Calculated results with some random noise added

anatase TiO₂ in I4₁/amd, no. 141, diffusion of interstitial Mn, charge state +3, unpaired electrons: 4 / approximate r²SCAN / migration barrier in all three dimensions 1.4 eV